{"formula": "bilayer VPt2Te2", "xc": "ML-r²SCAN+rVV10", "remark": "this method failed a lab check", "work of separation [J/m²]": 0.429}
{"formula": "ZrZn4", "sg": "I4/m", "case": "(121) surface", "xc": "ML-r2SCAN", "work function [eV]": 4.25}